Surrogate-model predictions

Mobile interstitial Ru in charge state +4 in 3C-SiC was studied in ML-predicted HSE06, where its diffusion barrier equals 3.61 eV.
Within ML-predicted r2SCAN, interstitial Ar [0] in tetragonal ZrO2 is found to have a migration enthalpy of 1.2 eV.
Interstitial Cl in charge state +1 in bixbyite Y2O3 was studied in ML-r2SCAN, where its diffusion barrier equals 1.58 eV.
Interstitial Mo atoms in charge state +3 in AlAs (F-43m) (zinc-blende) was studied in estimated r2SCAN, where its rate-limiting migration barrier equals 1.81 eV.
Manganese migration by the interstitial mechanism in Al2O3 (C2/m) (θ-phase, charge +1) was studied in ML-predicted HSE06, where its diffusion barrier equals 0.35 eV.
Within estimated r2SCAN, interstitial C diffusion in GeO2 (P3121) (α-quartz, charge 0) is found to have a migration energy of 2.27 eV.
Vacancy-mediated Re_Ge (V_Ge partner) in the +1 charge state in Ge (Fd-3m) (diamond-cubic) was studied in ML-r2SCAN, where its migration barrier equals 1.79 eV.
Pd(i)(+2) in ZnS (zinc-blende) was studied in ML-HSE06, where its long-range migration barrier equals 0.8 eV.